Estimates for ideal, clean interfaces

ML-predicted r2SCAN+rVV10 predicts that P63/mmc Cr2AlC(10-10) on I41/amd Sn(110) has a work of separation of 1.72 J/m^2. ML-predicted r2SCAN+rVV10 predicts that a film of Ca (111) on OsB2 (110) (ruthenium diboride structure) (remark: this method has passed no lab check, and failed one on pairs that react) has a work of separation of 2.68 J/m^2. ML-predicted r2SCAN+rVV10 predicts that Pd3Sn (111) covered by BaNbO3 (100) has a work of separation of 1.6 J/m^2. ML-predicted r2SCAN+rVV10 gives Nb2AlC (0001) covered by Cr2AlC (0001) a work of separation of 5.7 J/m^2. ML-predicted r2SCAN+rVV10 gives VB (010) covered by NdSb (100) a work of separation of 2.43 J/m^2. ML-predicted r2SCAN+rVV10 predicts that Pr2O2Se (01-11) covered by Zr (10-10) (remark: this method failed a lab check: work of separation) has a work of separation of 1.95 J/m^2. ML-predicted r2SCAN+rVV10 gives a film of K (110) on Ti-terminated Ti3SiC2 (0001) (312 MAX structure) (remark: this method has passed no lab check, and failed one on pairs that react) a work of separation of 0.83 J/m^2. ML-predicted r2SCAN+rVV10 gives a film of Pt3Sn (111) on Si3N4 (10−10) (β-silicon nitride structure) (remark: this method failed its lab check) a work of separation of 2.15 J/m^2. ML-predicted r2SCAN+rVV10 gives Cmcm KCuO2(110) on Imma BaPbO3(110) a work of separation of 0.64 J/m^2. ML-predicted r2SCAN+rVV10 predicts that CaTiO3 (100) covered by Nb3Au (100) (remark: this method failed a lab check: work of separation) has a work of separation of 2.27 J/m^2. ML-predicted r2SCAN+rVV10 predicts that Pnnm InS(010) on P-62m NaO(10-10) has a work of separation of 1.12 J/m^2. ML-predicted r2SCAN+rVV10 gives a film of CuAu (101) on Ta2O5 (111) (B-type pentoxide structure) (remark: this method failed a lab check: a work of adhesion's change between two substrates) a work of separation of 0.68 J/m^2. ML-predicted r2SCAN+rVV10 gives AuBr (001) covered by MoN (10-10) (remark: this method failed a lab check: work of separation) a work of separation of 0.7 J/m^2. ML-predicted r2SCAN+rVV10 predicts that P4/mcc NbTe4(111) on Fm-3m Rh(111) has a work of separation of 2.38 J/m^2. ML-predicted r2SCAN+rVV10 predicts that Ta3B2 (100) covered by PtSi (101) has a work of separation of 3.92 J/m^2. ML-predicted r2SCAN+rVV10 predicts that a film of W (110) on YAlO3 (001) (orthorhombic perovskite structure) (remark: this method failed a lab check: a work of adhesion's change between two substrates) has a work of separation of 1.99 J/m^2. ML-predicted r2SCAN+rVV10 predicts that GaP (100) covered by WS2 (0001) has a work of separation of 0.31 J/m^2. ML-predicted r2SCAN+rVV10 predicts that Fm-3m Th(100) on Fm-3m Al(100) has a work of separation of 2.38 J/m^2. ML-predicted r2SCAN+rVV10 predicts that Ca3PN (100) covered by NbB (010) (remark: this method failed a lab check: work of separation) has a work of separation of 2.06 J/m^2. ML-predicted r2SCAN+rVV10 gives Co3O4 (111) covered by Nb4AlC3 (0001) (remark: this method failed a lab check: work of separation) a work of separation of 5.06 J/m^2. ML-predicted r2SCAN+rVV10 gives MnO2 (101) covered by TaAs2 (10-1) (remark: this method failed a lab check: work of separation) a work of separation of 1.69 J/m^2. ML-predicted r2SCAN+rVV10 gives Fm-3m Xe(110) on Pca21 HfO2(110) a work of separation of 0.26 J/m^2. ML-predicted r2SCAN+rVV10 predicts that SrGa4 (112) covered by NbO (100) has a work of separation of 2.9 J/m^2. ML-predicted r2SCAN+rVV10 gives BaS (100) covered by AlN (10-10) a work of separation of 0.8 J/m^2. ML-predicted r2SCAN+rVV10 gives YGe3 (021) covered by MnPd (110) a work of separation of 2.61 J/m^2. ML-predicted r2SCAN+rVV10 predicts that W(110) on LaScO3(010) (orthorhombic perovskite structure) (remark: this method failed a lab check: a work of adhesion's change between two substrates) has a work of separation of 1.67 J/m^2. ML-predicted r2SCAN+rVV10 gives a film of Cd (0001) on MoSi-terminated Mo3Si (001) (A15 structure) (remark: this method has passed no lab check, and failed one on pairs that react) a work of separation of 1.81 J/m^2. ML-predicted r2SCAN+rVV10 gives ZnO (10-10) covered by Ta2N (10-10) (remark: this method failed a lab check: work of separation) a work of separation of 2.73 J/m^2. ML-predicted r2SCAN+rVV10 gives KAgO (110) covered by Nb4O5 (101) (remark: this method failed a lab check: work of separation) a work of separation of 1.53 J/m^2. ML-predicted r2SCAN+rVV10 gives HfS2 (0001) covered by ZrSiSe (001) (remark: this method failed a lab check: work of separation) a work of separation of 0.26 J/m^2. ML-predicted r2SCAN+rVV10 predicts that CuAu (101) covered by Co2Si (100) has a work of separation of 3.1 J/m^2. ML-predicted r2SCAN+rVV10 predicts that P63/mmc Os(0001) on P4132 Nb3Al2C(100) has a work of separation of 4.78 J/m^2.